Surrogate-model predictions

| crystal | method | remark | work of separation [J/m²] |
|---|---|---|---|
| hexagonal Ru2B3(10-10) deposited on monoclinic SrBi2O4(100) | ML-estimated r2SCAN+rVV10 | this method failed a lab check: work of separation | 0.72 |
| trigonal Ti6O(10-10) deposited on cubic V3Sn(100) | ML-estimated r2SCAN+rVV10 | - | 4.43 |
| cubic Pd13Te3(111) deposited on cubic GaSb(111)B | ML-estimated r2SCAN+rVV10 | this method failed a lab check: work of separation | 2.74 |
| β-Ta2N(10-10) deposited on cubic C(100) | ML-estimated r2SCAN+rVV10 | this method failed a lab check: work of separation | 4.11 |
| R-3m NaScO2(0001) on P63/mmc K3Bi(0001) | ML-estimated r2SCAN+rVV10 | - | 1.16 |
| TaN(10-10) (P-6m2) deposited on cubic LaMg(110) | ML-estimated r2SCAN+rVV10 | - | 2.44 |
| P4/mmm NbRu(110) on I4/mmm VNi3(112) | ML-estimated r2SCAN+rVV10 | - | 5.09 |
| tetragonal FePt(101) deposited on cubic InP(111)B | ML-estimated r2SCAN+rVV10 | this method failed a lab check: work of separation | 2.54 |
| cubic Cu3NbS4(110) deposited on orthorhombic ZnSiN2(010) | ML-estimated r2SCAN+rVV10 | - | 0.85 |
| cubic ScN(100) deposited on orthorhombic ZnSiN2(010) | ML-estimated r2SCAN+rVV10 | - | 1.37 |
| tetragonal NbP(001) deposited on tetragonal BaTe2(112) | ML-estimated r2SCAN+rVV10 | this method failed a lab check: work of separation | 2.26 |
| Pd(001) in contact with N-terminated ε-Fe2N-structured Ta2N(−12−11) | ML-estimated r2SCAN+rVV10 | this method has passed no lab check, and failed one on pairs that react | 3.99 |
| cubic YMg(100) deposited on trigonal ZrS2(0001) | ML-estimated r2SCAN+rVV10 | this method failed a lab check: work of separation | 2.38 |
| orthorhombic CoAsS(100) deposited on cubic GaP(100) | ML-estimated r2SCAN+rVV10 | - | 1.28 |
| cubic ScPd3(110) deposited on cubic CoAl(110) | ML-estimated r2SCAN+rVV10 | - | 3.95 |
| cubic Mo3Ge(110) deposited on α-V2C(110) | ML-estimated r2SCAN+rVV10 | - | 6.4 |
| R-3m PdCoO2(0001) on P63/mmc Ru(10-11) | ML-estimated r2SCAN+rVV10 | - | 5.74 |
| La(001) in contact with ruthenium diboride-structured OsB2(110) | ML-estimated r2SCAN+rVV10 | this method has passed no lab check, and failed one on pairs that react | 2.9 |
| Zr(0001) in contact with Co2Si-structured Ni2Si(100) | ML-estimated r2SCAN+rVV10 | this method has passed no lab check, and failed one on pairs that react | 4.21 |
| hexagonal MgB2(0001) deposited on monoclinic In2Ge2O7(110) | ML-estimated r2SCAN+rVV10 | this method failed a lab check: work of separation | 2.57 |
| bcc Na(111) deposited on cubic LaZn(110) | ML-estimated r2SCAN+rVV10 | - | 0.75 |
| cubic ScAl3(110) deposited on cubic LaPt2(100) | ML-estimated r2SCAN+rVV10 | - | 2.92 |
| Pbam Bi2Al4O9(010) on Pbca ZnAs(010) | ML-estimated r2SCAN+rVV10 | - | 0.61 |
| hexagonal MoC(10-10) deposited on orthorhombic NbB(010) | ML-estimated r2SCAN+rVV10 | - | 5.49 |
| orthorhombic LaRh(010) deposited on cubic V3Si(110) | ML-estimated r2SCAN+rVV10 | - | 2.62 |
| rhombohedral HgIn(10-14) deposited on rhombohedral NiS(10-11) | ML-estimated r2SCAN+rVV10 | - | 1.52 |
| trigonal Rb2PtC2(10-10) deposited on layered antiperovskite Na4OI2(001) | ML-estimated r2SCAN+rVV10 | - | 0.13 |
| Pnma CaSnO3(100) on I-42d MgGeP2(110) | ML-estimated r2SCAN+rVV10 | - | 1.51 |
| Pm-3m RbMnF3(100) on Fd-3m ZnCr2O4(100) | ML-estimated r2SCAN+rVV10 | - | 1.44 |
| perovskite YCrO3(001) deposited on perovskite YScO3(001) | ML-estimated r2SCAN+rVV10 | - | 3.7 |
| orthorhombic Ru5Si3(010) deposited on cubic RbI(100) | ML-estimated r2SCAN+rVV10 | this method failed a lab check: work of separation | 0.74 |
| cubic SrTiO3(100) deposited on orthorhombic PbCl2(100) | ML-estimated r2SCAN+rVV10 | - | 0.45 |